Neural-network predictions for materials that may not exist (not simulated directly):

With ML-r2SCAN, we obtain for amorphous Ta16.9Ga9.3Sc7O66.8 (remark: a learned potential made the glass) an estimated gap with tail states of 3.8 eV.
Calculations on amorphous Si58Al42 oxynitride with 34% N with ML-HSE06 (remark: a learned potential made the glass) yield an estimated gap with tail states of 4.5 eV.
With ML-r2SCAN, we obtain for amorphous Si15.3Al12.5Sr11.4O60.8 (remark: a learned potential made the glass) an estimated gap with tail states of 4.3 eV.
With ML-HSE06, we obtain for amorphous GaGeAsSe (atomic ratio Ga:Ge:As:Se = 11:17:42:30) (remark: a learned potential made the glass) an estimated band gap excluding tail states of 1.8 eV.
With ML-r2SCAN+D3, we obtain for amorphous GeSiSe (atomic ratio Ge:Si:Se = 4:25:71) (remark: a learned potential made the glass) an estimated band gap excluding tail states of 2.1 eV.
With ML-HSE06, we obtain for amorphous Si–Y–O–N (24.6 at.% Si, 13.8 at.% Y, 45 at.% O and 16.6 at.% N) (remark: a learned potential made the glass) an estimated gap with tail states of 4.6 eV.
With ML-HSE06, we obtain for amorphous Sb95Sc5 oxide (remark: a learned potential made the glass) an estimated gap with tail states of 3.4 eV.
With ML-r2SCAN, we obtain for glassy (Y2O3)0.538(SiO2)0.462 (remark: a learned potential made the glass) an estimated gap with tail states of 4.4 eV.
With ML-r2SCAN, we obtain for amorphous Si24.7Y7.9Ta1.7O65.6 (remark: a learned potential made the glass) an estimated gap with tail states of 4.5 eV.
With ML-HSE06, we obtain for amorphous GeSiS (atomic ratio Ge:Si:S = 28:40:32) (remark: a learned potential made the glass) an estimated band gap excluding tail states of 2.0 eV.
Calculations on amorphous Ge29Si17Se25S29 with ML-r2SCAN+D3 (remark: a learned potential made the glass) yield an estimated band gap excluding tail states of 1.8 eV.
With ML-r2SCAN+D3, we obtain for amorphous GaGeAsS (atomic ratio Ga:Ge:As:S = 17:47:15:21) (remark: a learned potential made the glass) an estimated band gap excluding tail states of 1.4 eV.
Calculations on glassy (SiO2)0.844(Y2O3)0.156 with ML-HSE06 (remark: a learned potential made the glass) yield an estimated gap with tail states of 5.9 eV.
Calculations on amorphous GaTe (atomic ratio Ga:Te = 63:37) with ML-r2SCAN+D3 (remark: a learned potential made the glass) yield an estimated band gap excluding tail states of 1.4 eV.
With ML-r2SCAN, we obtain for amorphous Si–Mg–O–N (28 at.% Si, 13.8 at.% Mg, 34.9 at.% O and 23.3 at.% N) (remark: a learned potential made the glass) an estimated gap with tail states of 3.3 eV.
Calculations on amorphous SbTe (atomic ratio Sb:Te = 14:86) with ML-r2SCAN+D3 (remark: a learned potential made the glass) yield an estimated band gap excluding tail states of 0.9 eV.